Values estimated by a neural network for real and hypothetical materials (not calculations).

Within ML-r²SCAN+rVV10 with HSE06 band edges, the D03 Fe3Al(110)/monoclinic SrBi2O4(100) interface (remark: this method failed a lab check) is found to have a hole barrier of 2.82 eV.

Within ML-r²SCAN+rVV10 with HSE06 band edges, the hexagonal Cr2AlC(0001)/cubic PbTe(100) interface (remark: this method failed a lab check) is found to have a hole barrier of 0.70 eV.

the body-centered tetragonal In(110)/post-perovskite CaPtO3(110) interface was studied in ML-r²SCAN+rVV10 with HSE06 band edges (remark: this method failed a lab check), where its hole barrier equals 1.38 eV.

Within ML-r²SCAN+rVV10 with HSE06 band edges, the tetragonal Nb3B2(100)/hexagonal ScAl3C3(0001) interface (remark: this method failed a lab check) is found to have a hole barrier of 0.37 eV.

the α-W(110)/orthorhombic SrV2O6(001) interface was studied in ML-r²SCAN+rVV10 with HSE06 band edges (remark: this method failed a lab check), where its hole barrier equals 3.63 eV.

Within ML-r²SCAN+rVV10 with HSE06 band edges, the fcc Pb(111)/orthorhombic GeAsSe(001) interface (remark: this method failed a lab check) is found to have a hole barrier of 1.71 eV.

I4/mmm Gd2BiO2(101) on I-42d CdSnAs2(110) was studied in ML-r²SCAN+rVV10 with HSE06 band edges (remark: this method failed a lab check; 4f levels left out), where its hole barrier equals 0.47 eV.

Within ML-r²SCAN+rVV10 with HSE06 band edges, the rutile IrO2(100)/perovskite GdGaO3(001) interface (remark: this method failed a lab check; 4f levels left out) is found to have a hole barrier of 2.73 eV.

Within ML-r²SCAN+rVV10 with HSE06 band edges, the rutile IrO2(100)/cubic C(110) interface (remark: this method failed a lab check) is found to have a hole barrier of 1.26 eV.

Within ML-r²SCAN+rVV10 with HSE06 band edges, the B20 PdGa(111)/orthorhombic InS(101) interface (remark: this method failed a lab check) is found to have a hole barrier of 1.14 eV.

Within ML-r²SCAN+rVV10 with HSE06 band edges, the hexagonal AuSn(10-11)/monoclinic CuNbO3(021) interface (remark: this method failed a lab check) is found to have a hole barrier of 1.80 eV.

the hexagonal Hf3Al3C5(0001)/rhombohedral CaCN2(01-12) interface was studied in ML-r²SCAN+rVV10 with HSE06 band edges (remark: this method failed a lab check), where its hole barrier equals 3.49 eV.

Within ML-r²SCAN+rVV10 with HSE06 band edges, the hexagonal WN(0001)/tetragonal HfO2(101) interface, lattice match 2 (remark: this method failed a lab check) is found to have a hole barrier of 4.10 eV.

Within ML-r²SCAN+rVV10 with HSE06 band edges, Pm-3m Ni3Ge(110) on R-3m RbSmO2(10-14) (remark: this method failed a lab check; 4f levels left out) is found to have a hole barrier of 3.23 eV.

Pm-3m FeNi3(110) on Fd-3m ZnCr2O4(110) was studied in ML-r²SCAN+rVV10 with HSE06 band edges (remark: this method failed a lab check), where its hole barrier equals 2.13 eV.

Within ML-r²SCAN+rVV10 with HSE06 band edges, the AuCu3-type TmIn3(110)/tetragonal SrMoO4(001) interface (remark: this method failed a lab check; 4f levels left out) is found to have a hole barrier of 4.76 eV.

the fcc Cu(100)/tetragonal MgF2(100) interface was studied in ML-r²SCAN+rVV10 with HSE06 band edges (remark: this method failed a lab check), where its hole barrier equals 7.11 eV.

Within ML-r²SCAN+rVV10 with HSE06 band edges, the β-Ta2N(10-10)/cubic CaTe(100) interface (remark: this method failed a lab check) is found to have a hole barrier of 1.43 eV.

Within ML-r²SCAN+rVV10 with HSE06 band edges, the trigonal TiSe2(0001)/cubic Li3Sb(110) interface (remark: this method failed a lab check) is found to have a hole barrier of 0.07 eV.

the orthorhombic CrB(111)/cubic CaS(100) interface was studied in ML-r²SCAN+rVV10 with HSE06 band edges (remark: this method failed a lab check), where its hole barrier equals 2.15 eV.

Cmcm ScGe(111) on P-3m1 CaZn2As2(0001) was studied in ML-r²SCAN+rVV10 with HSE06 band edges (remark: this method failed a lab check), where its hole barrier equals 0.35 eV.

Within ML-r²SCAN+rVV10 with HSE06 band edges, the hexagonal WC(10-10)/rhombohedral CuRhO2(01-12) interface (remark: this method failed a lab check) is found to have a hole barrier of 1.01 eV.

Within ML-r²SCAN+rVV10 with HSE06 band edges, the hexagonal La(0001)/rhombohedral NaHoS2(10-14) interface (remark: this method failed a lab check; 4f levels left out) is found to have a hole barrier of 2.89 eV.

the cubic NbN(100)/cubic GaN(110) interface was studied in ML-r²SCAN+rVV10 with HSE06 band edges (remark: this method failed a lab check), where its hole barrier equals 2.11 eV.

the rhombohedral Ni3Se2(01-12)/cubic K2PtCl6(111) interface was studied in ML-r²SCAN+rVV10 with HSE06 band edges (remark: this method failed a lab check), where its hole barrier equals 2.45 eV.

R-3m B13C2(01-15) on P-3m1 CaMg2As2(0001) was studied in ML-r²SCAN+rVV10 with HSE06 band edges (remark: this method failed a lab check), where its hole barrier equals 0.95 eV.

Within ML-r²SCAN+rVV10 with HSE06 band edges, the tetragonal W2B(211)/monoclinic HfZrO4(001) [ferroelectric hafnia (100)] interface (remark: this method failed a lab check) is found to have a hole barrier of 4.07 eV.

the orthorhombic AuSn4(001)/orthorhombic Ta3N5(001) interface was studied in ML-r²SCAN+rVV10 with HSE06 band edges (remark: this method failed a lab check), where its hole barrier equals 1.78 eV.

Within ML-r²SCAN+rVV10 with HSE06 band edges, the cubic ZrN(100)/orthorhombic CaMnO3(010) interface (remark: this method failed a lab check) is found to have a hole barrier of 2.25 eV.

Within ML-r²SCAN+rVV10 with HSE06 band edges, Fm-3m VH2(110) on P42/mnm ZnF2(110), fit 2 (remark: this method failed a lab check) is found to have a hole barrier of 5.17 eV.

Within ML-r²SCAN+rVV10 with HSE06 band edges, the fcc Co(111)/β-In2S3(001) interface (remark: this method failed a lab check) is found to have a hole barrier of 2.02 eV.

Pnma Ni2Ge(100) on Fm-3m K2Te(110), fit 3 was studied in ML-r²SCAN+rVV10 with HSE06 band edges (remark: this method failed a lab check), where its hole barrier equals 1.85 eV.